Formula, Functional, Remark, Result
amorphous SiAsTe (atomic ratio Si:As:Te = 29:15:56), ML-r2SCAN+rVV10, a learned potential made the glass, density ρ 4.51 g/cm³
amorphous SnSeS (atomic ratio Sn:Se:S = 35:30:35), ML-r2SCAN+rVV10, a learned potential made the glass, modulus of elasticity 26.4 GPa
amorphous AsTeSe (atomic ratio As:Te:Se = 12:65:23), ML-r2SCAN+rVV10, a learned potential made the glass, modulus of elasticity 17.9 GPa
SrSn0.75Ge0.25O3/BiInO3 on KNbO3(001), an ML model of a dielectric-dependent hybrid with spin–orbit coupling, this method failed a lab check, valence-band edge of the first layer above that of the second layer -1.32 eV